# A fitted model's guesses for real and hypothetical materials

formula  space group  functional  result
Al15Co2As9PdS13  P4122, #91  ML-r²SCAN  hole effective mass m_p* 1.72 m_e
MgSc2O4  Cmce, #64  ML-HSE06 with spin-orbit coupling where it matters, averaged at 300 K, over all directions  ⟨m_h*⟩ (HSE06) 1.95 m_e
ZrWO4  Pna21  ML-r2SCAN+U  hole effective mass m_p* 3.9 m_e
BaSr2O3  Immm, #71  ML-r2SCAN+rVV10  hole effective mass m_p* 1.17 m_e